{"formula": "(116)-oriented Mo2Cr surface", "sg": "I4/mmm", "xc": "ML-r2SCAN+rVV10", "surface energy [J/m2]": 3.51}
{"formula": "(0001)-oriented Pt2Os3 surface", "sg": "P63/mmc", "xc": "ML-PBEsol", "surface energy [J/m2]": 1.78}
{"formula": "(031)-oriented Th2RuSi3 surface", "sg": "Imm2", "xc": "ML-r²SCAN", "surface energy [J/m2]": 1.40}
{"formula": "Hf3TaV6Ga3Ru4", "sg": "P-3m1", "case": "(01-11) surface", "xc": "ML-r²SCAN", "surface energy [J/m2]": 2.49}
{"formula": "(10-11)-oriented CsLiGa2Se2Cl4 surface", "sg": "P31", "xc": "ML-r²SCAN", "surface energy [J/m2]": 0.24}
{"formula": "(110)-oriented V2TiB2 surface", "sg": "Pnnm", "xc": "ML-r²SCAN", "surface energy [J/m2]": 3.35}
{"formula": "(210)-oriented V6IrSi surface", "sg": "Pm-3", "xc": "ML-r²SCAN", "surface energy [J/m2]": 2.93}
{"formula": "(102)-oriented La3GeSe2 surface", "sg": "Fddd", "xc": "ML-r2SCAN+rVV10", "surface energy [J/m2]": 0.81}